Estimates, from a fitted model

Columns: ML-estimated thermal conductivity [W/(cm K)]; ML-estimated enthalpy of formation [eV/at.]; ML-estimated bulk modulus [GPa]; ML-estimated α_L [×10⁻⁶ K⁻¹]
lithium magnesium fluoride LiMgF$_{3}$: 0.068, -3.63, 85, 20.2
Sb$_{6}$Te$_{2}$O$_{15}$: 0.022, -1.40, 53, 12.5
FBr: 0.013, -0.58, 9.6, 45.7
SeTaSn: 0.08, -0.47, 95, 11.0
Sc-In-Pd compound ScInPd$_{2}$: 0.25, -0.87, 123, 15.3
barium strontium tin oxide Ba$_{0.1}$Sr$_{0.9}$SnO$_{3}$: 0.035, -2.61, 165, 9.3
K(MnSe)2: 0.022, -0.99, 28.3, 22.3
Al2Te2Se: 0.020, -0.81, 31.2, 9.4